At the ML-r2SCAN meta-GGA level, V2SnSrO8 (P-3, #147) (calculated at 300 K) shows a four-phonon scattering as a percentage of all scattering of heat-carrying phonons of 29.5.
At the ML-r2SCAN shifted to the HSE06 gap + spin-orbit coupling level, Pr2Ca3Br12 (P3m1, #156) shows an index of refraction at 589 nm for light polarized perpendicular to the c-axis of 1.86.
According to ML-r2SCAN+U shifted to the HSE06 gap, KGe3N8 (C2/m, #12) has a birefringence value (Δn) at λ = 589 nm of 0.25.
According to ML-r2SCAN meta-GGA, a neutral C vacancy in HfTi2C3 (P-3m1) has a change in total supercell magnetisation on introducing a vacancy of -0.001 μ_B.
According to ML-r2SCAN+U, Ac3FeIn2O9 (C2/m) has an estimated smallest direct gap of 2.77 eV.
At the ML-r2SCAN+rVV10 level, SnLa6P4 (010) (Cmcm, #63) shows an isotropic surface stress f (tensile positive) of 0.22 N/m.
According to ML-r2SCAN meta-GGA, Sn35Zn22Ca14Ba4 (P4/mmm, #123) has a reflectivity for light of wavelength 450 nm of 59.9 %.
At the ML-r2SCAN+U shifted to the HSE06 gap level, UAg2Br6 (P-3m1, #164) shows an index of refraction at 589 nm for light polarized perpendicular to the c-axis of 2.08.
At the ML-r2SCAN+rVV10 with HSE06 band edges level, I41md NbAs(103) on Fm-3m PbF2(110) (remark: this method failed a lab check) shows a p-type SBH of 3.50 eV.
At the ML-r2SCAN meta-GGA level, Sc5BSe4 (I4/m, #87) shows a color coordinate L* of 62.5.
At the ML-r2SCAN+rVV10 shifted to the HSE06 gap level, Sr4GeAs4 (P-43n) shows a threshold energy for direct absorption of 10 per micrometer of 2.09 eV.
At the ML-r2SCAN meta-GGA level, Ba2B2O5 (P-1, #2) shows a conduction-band Fröhlich electron–phonon coupling constant of 3.26.